Cs7ZrMo2AuSe6S3 (space group P21), at 300 K | ML-r²SCAN | percentage contribution of tunneling to thermal conductivity 36.0
Ba2Ni(BO3)2 (space group C2/m), at 300 K | ML-r2SCAN+U | percentage contribution of tunneling to thermal conductivity 8.8
Sb2O2(SeO4) (space group Ccce), at 300 K | ML-r²SCAN | percentage contribution of tunneling to thermal conductivity 24.1
O$_{18}$P$_3$Sn$_3$Sr$_2$Ta (space group P2$_1$/m), at T = 300 K | ML-r²SCAN | percentage contribution of tunneling to thermal conductivity 28.5